Machine-learning estimates:

ML-r2SCAN+rVV10 with HSE06 band edges run on film of Sb2Te2Se(0001) on SrIn2O4(001) finished: ΔE_v (Sb2Te2Se relative to SrIn2O4) = 2.2 eV
ML-r2SCAN+rVV10 with HSE06 band edges run on WO3(001) with a Ni2B(101) overlayer (remark: this method failed a lab check) finished: n-type Schottky barrier = -0.7 eV
ML-r2SCAN run on As1 Ca5 In6 P2 Sc10 [I4/mcm, tetragonal] finished: E_form = -0.8 eV/atom
ML-HSE06 + spin-orbit coupling run on Ga0.5In0.5P/In0.375Al0.1875Ga0.4375As heterostructure, pseudomorphic on GaAs(001) (remark: this method failed a lab check) finished: ΔE_v (In0.5Ga0.5P relative to In0.375Al0.1875Ga0.4375As) = -0.5 eV
ML-r2SCAN with HSE06 band edges run on AuGa2–Si(110) interface (remark: this method failed a lab check) finished: n-type Schottky barrier = 0.7 eV
ML-r2SCAN+U run on O6 Sn1 Ti2 [Imma, orthorhombic] finished: effective hole mass = 1.9 m0
ML-HSE06 run on KTlAgF6 [P-1], (-211) surface, from the bulk band edges finished: ionization energy = 9.0 eV
ML-r2SCAN run on Co2 Ge1 V3 [P63/mmc, hexagonal] finished: bulk elastic modulus = 184 GPa